the a-Ti0.6Y0.4O1.31N0.33/1L-MoS2 insulator-semiconductor interface was studied in ML-r2SCAN with hybrid band edges (remark: a learned potential made the glass; this method failed a lab check), where its electron barrier equals 1.62 eV. the a-La0.6P0.4O1.9/4H-SiC insulator-semiconductor interface was studied in ML-r2SCAN with hybrid band edges (remark: a learned potential made the glass; this method failed a lab check), where its electron barrier equals 2.16 eV.